Learned estimates of DFT results (not first-principles results)

Within ML-HSE06 hybrid DFT, amorphous As13Te50Se37 (remark: a learned potential made the glass) is found to have an estimated gap without tail states of 1.43 eV. Within ML-r2SCAN meta-GGA, orthorhombic scandium copper technetium germanide (Sc3Cu4Tc7Ge11) in Pnma, #62 is found to have an estimated band gap of 0.00 eV. A (10-13)-oriented surface of hexagonal Sc3Sn intermetallic in P6_3/mmc, #194 was studied in ML-r2SCAN meta-GGA, where its surface energy equals 1.21 J/m². LiNd(SO4)2 in P-1 was studied in ML-r2SCAN meta-GGA, where its formation energy equals -2.23 eV per atom. rhombohedral ordered Mg0.8Cd0.2S in R3m, #160 was studied in ML-r2SCAN, averaged at 300 K, over all directions, where its mean hole mass equals 1.50 mₑ. Within ML-r2SCAN+D3, non-crystalline Ga0.07Ge0.29Te0.34Se0.3 (remark: a learned potential made the glass) is found to have an estimated gap without tail states of 1.16 eV. triclinic C13H18ClNO2S in P-1, #2 was studied in ML-r2SCAN+rVV10, where its electron effective mass equals 7.3 electron masses. The (110) surface of Hf3Te in I-4 was studied in an ML model of the study of adsorption in HSE06 (starting from r2SCAN's structures), where its adsorption energy of S by HSE06 equals -3.14 eV. TiNiRhSn in F-43m was studied in ML-DFT (PBEsol), where its phonon-limited resistivity at 300 K equals 117 μΩ cm. monoclinic K3GeSe3 in C2/m, #12 was studied in ML-r2SCAN+rVV10 (remark: without LO-TO splitting), where its highest zone-center phonon equals 299 cm⁻¹. Within ML-r2SCAN+rVV10 with HSE06 band edges, the ZrTe3(001) (P2_1/m)/PtI2(100) (P4_2/mnm) interface (remark: this method failed a lab check) is found to have an electron barrier of 0.90 eV. Within ML-r2SCAN+rVV10, monolayer BiOCl on Sn(100) is found to have a unrelaxed work of separation of 0.27 J/m². Within ML-r2SCAN meta-GGA, a dilute As solute in body-centered cubic elemental silver is found to have a heat of solution from its element of 0.35 eV. Within ML-HSEsol, triclinic C34H30O8 in P-1, #2 is found to have an estimated band gap of 3.18 eV. Within ML-r2SCAN+rVV10 with HSE06 band edges, 1L HfS2 contacted by Ru(10-11) (remark: this method failed a lab check) is found to have an electron barrier of 0.49 eV. tetragonal Tb2PdN4As2 in I4/mmm, #139 was studied in ML-r2SCAN meta-GGA, where its shear modulus equals 52 GPa. The point defect S_Ge in monoclinic NiGeS3 in C2/m, #12 was studied in ML-DD-RSH-CAM (remark: further charges may be stable), where its transition level above valence band (+1/0) equals 1.28 eV. Within ML-r2SCAN meta-GGA, non-crystalline In0.72Sn0.18Ga0.1O1.59 (remark: a learned potential made the glass) is found to have a static dielectric constant of 15.6. Within ML-r2SCAN+rVV10, 1L ZrS2 contacted by Hf(0001) is found to have a unrelaxed work of separation of 3.24 J/m². Within ML-r2SCAN meta-GGA, monoclinic RbLuSiO4 in P2_1/m, #11 is found to have an electron effective mass of 0.48 electron masses. the Cu host with Sn solute at T = 400 K was studied in ML-r2SCAN meta-GGA, where its free energy of segregation to grain boundaries equals -0.63 eV. Within ML-r2SCAN+D4, a (0001)-oriented surface of rhombohedral Sb2Te2S in R-3m, #166 is found to have a surface energy of 0.11 J/m². NbIr4Zn3 in P4/mmm was studied in ML-r2SCAN meta-GGA, where its shear modulus equals 102 GPa. Within ML-r2SCAN meta-GGA, non-crystalline GeSrOxNy (Ge:Sr = 77:23, O:N = 63:37) (remark: a learned potential made the glass) is found to have a formation energy of -1.71 eV/atom.